Formula, Space group, Method, ε(0)
Zn3OS2, Cc, ML-r²SCANh, 9